ScSiO$_3$ (P$\bar{3}$1m, No. 162), for T = 300 K / ML-r²SCAN / isotope-pure lattice thermal conductivity (LTC) 25 W m-1 K-1
SrBiGaS4 (P21/m), (101) surface, from the bulk band edges / ML-HSE / ionisation energy 6.1 eV
amorphous Ga45As19Se36 / ML-r2SCAN+rVV10 (remark: a learned potential made the glass) / E$_{form}$ -0.4 eV atom⁻¹
RbGdTe$_4$ (P4/nbm, No. 125), for T = 300 K / ML-r2SCAN+rVV10 / isotope-pure lattice thermal conductivity (LTC) 1.3 W m-1 K-1
amorphous S$_{0.42}$Ge$_{0.33}$Mo$_{0.17}$Se$_{0.08}$ / ML-r2SCAN+D3 (remark: a learned potential made the glass) / estimated energy gap excluding band tails 1.8 eV
NaTaO$_3$(010) (orthorhombic perovskite type)/Pt(111) interface / ML-r2SCAN+rVV10 with HSE06 band edges / electron Schottky barrier 1.3 eV
SrPtGe (P2$_1$3, No. 198), Ge/Pt site exchange, charge: 0 / ML-r²SCAN / formation energy of a close antisite pair 2.0 eV
amorphous Ge$_{0.49}$Y$_{0.28}$Se$_{0.23}$ / ML-r²SCAN (remark: a learned potential made the glass) / static dielectric constant 21
RhCuIn$_2$(001) slab (I4/mmm, No. 139) / ML-r2SCAN+rVV10 / surface formation energy 1.3 J/m2
NpTi$_2$Fe$_7$O$_{16}$ (Pmc2$_1$, No. 26), for T = 300 K / ML-r2SCAN+U / isotope-pure lattice thermal conductivity (LTC) 4 W m-1 K-1
MgMnB$_4$ (P6/mmm, No. 191) / ML-r²SCAN (remark: without LO-TO splitting) / maximum zone-center phonon frequency (no LO-TO splitting) 934 1/cm
interface of In$_{0.3125}$Al$_{0.375}$Ga$_{0.3125}$As$_{0.4375}$P$_{0.5625}$ with MgS, coherently strained to (110)-oriented Ge / ML-HSE06 + SOC (remark: this method failed a lab check) / VBM of the first layer relative to the second layer 2.3 eV
Na$_2$ZnSnTe$_4$ (I$\bar{4}$, No. 82), tin-on-zinc antisite, under the most favorable growth conditions for the defect / ML-r2SCAN+rVV10 with HSE06 band edges (remark: further charges may be stable) / E$_{form}$ (E$_F$ at midgap) 0.8 eV
amorphous SiO$_2$/HfO$_2$ with a mixed-oxide dipole layer (75% Pr, 25% C) / ML-r²SCAN (remark: a learned potential made the glass; this method failed a lab check; the HfO2 is largely crystalline) / ΔV$_{th}$ -0.56 V
interface of Al$_{0.375}$Ga$_{0.625}$As$_{0.875}$Sb$_{0.125}$ with GaAs, coherently strained to (001)-oriented AlAs / ML-HSE06 + SOC (remark: this method failed a lab check) / VBM of the first layer relative to the second layer 0.0 eV
CoOs3 (P-6m2), (10-10) surface / ML-r²SCAN / electron work function 5.0 eV
Sr$_4$AlIn$_6$SnIr$_4$ (P2, No. 3) / ML-r²SCAN / enthalpy of formation -0.5 eV atom⁻¹
CdPoPbAu$_2$O$_7$ (Cmcm, No. 63) / ML-r2SCAN+rVV10 / enthalpy of formation -0.8 eV atom⁻¹
In$_2$Zn (P$\bar{6}$2m, No. 189) / ML-r2SCAN, quasi-harmonic to first order / mean linear thermal expansion coefficient at 300 K from r2SCAN 25 10⁻⁶/K
Rb4La3CeSe8 (R-3m) / ML-r2SCAN+rVV10 / enthalpy of formation -2.1 eV atom⁻¹
monolayer MoSSe (S side down) on Sn(101) / ML-r2SCAN+rVV10 with HSE06 band edges (remark: this method failed a lab check) / electron Schottky barrier 0.4 eV
Zr$_2$Ta$_2$Pt$_2$N(010) slab (Cmmm, No. 65) / ML-RPBE / DFT-RPBE OOH adsorption energy 2.3 eV
KB$_6$O$_3$NH$_2$Cl$_2$(010) slab (P$\bar{1}$, No. 2), from the bulk band edges / ML-r2SCAN+rVV10 / ionisation energy 5.9 eV
Ca$_4$C$_3$(10$\bar{1}$1) slab (R$\bar{3}$m, No. 166) / ML-r2SCAN+D4 / electron work function 2.8 eV
La$_5$Sc$_2$Te$_2$ClO$_{16}$ (P1, No. 1) / ML-r²SCAN / bulk modulus 129 GPa
Gd$_2$SiO$_5$ (C2/c, No. 15), neutral gadolinium vacancy, gadolinium chemical potential at its upper limit / ML-r²SCAN / ΔE$_f$ 13.8 eV
amorphous SiO$_2$/HfO$_2$ with a mixed-oxide dipole layer (75% Ti, 25% Ac) / ML-r²SCAN (remark: a learned potential made the glass; this method failed a lab check; the HfO2 is largely crystalline) / ΔV$_{th}$ -0.24 V
Y$_3$IrIn$_3$Ge$_2$ (P$\bar{6}$2m, No. 189) / ML-r²SCAN / unscreened plasma frequency 2.7 eV
K3Ag(SeO4)2 (P-3m1) / ML-r²SCAN / hole effective mass 6 m₀
amorphous SiO$_2$/HfO$_2$ with a mixed-oxide dipole layer (75% Dy, 25% Sn) / ML-r²SCAN (remark: a learned potential made the glass; this method failed a lab check; the HfO2 is largely crystalline) / ΔV$_{th}$ -0.31 V
RbCoThO$_3$ (P2$_1$/m, No. 11) / ML-r²SCAN / electron band mass 1.4 m₀
Au2MnGa (Fm-3m) / ML-r²SCAN / estimated band gap E$_g$ 0.0 eV